{"compound": "monolayer antimonene on Sn(101)", "method": "ML-r2SCAN+rVV10 with HSE06 band edges", "remark": "this method failed a lab check", "electron barrier [eV]": 0.74}
{"compound": "1L α-In2Se3 (octahedral In down) contacted by Pb (110)", "method": "ML-r2SCAN+rVV10 with HSE06 band edges", "remark": "this method failed a lab check", "electron barrier [eV]": -0.51}
{"compound": "monolayer HfS2 on Ni(111)", "method": "ML-r2SCAN+rVV10 with HSE06 band edges", "remark": "this method failed a lab check", "electron barrier [eV]": 0.36}
{"compound": "1L GaS contacted by NiSi2 (111)", "method": "ML-r2SCAN+rVV10 with HSE06 band edges", "remark": "this method failed a lab check", "electron barrier [eV]": 0.97}
{"compound": "1L ZrS2 contacted by Ni (111)", "method": "ML-r2SCAN+rVV10 with HSE06 band edges", "remark": "this method failed a lab check", "electron barrier [eV]": 0.47}
{"compound": "1L WS2 contacted by Ag (100)", "method": "ML-r2SCAN+rVV10 with HSE06 band edges", "remark": "this method failed a lab check", "electron barrier [eV]": 0.49}
{"compound": "1L SnS2 contacted by Ag (111)", "method": "ML-r2SCAN+rVV10 with HSE06 band edges", "remark": "this method failed a lab check", "electron barrier [eV]": 0.14}
{"compound": "1L α-In2Se3 (octahedral In down) contacted by Al (100)", "method": "ML-r2SCAN+rVV10 with HSE06 band edges", "remark": "this method failed a lab check", "electron barrier [eV]": -0.01}
{"compound": "1L ZrS2 contacted by NiSi2 (110)", "method": "ML-r2SCAN+rVV10 with HSE06 band edges", "remark": "this method failed a lab check", "electron barrier [eV]": 0.35}
{"compound": "monolayer GeS on Pd(100)", "method": "ML-r2SCAN+rVV10 with HSE06 band edges", "remark": "this method failed a lab check", "electron barrier [eV]": 0.99}
{"compound": "1L antimonene contacted by Nb2CS2", "method": "ML-r2SCAN+rVV10 with HSE06 band edges", "remark": "this method failed a lab check", "electron barrier [eV]": 1.59}
{"compound": "monolayer PtS2 on CoSi2(110)", "method": "ML-r2SCAN+rVV10 with HSE06 band edges", "remark": "this method failed a lab check", "electron barrier [eV]": 1.10}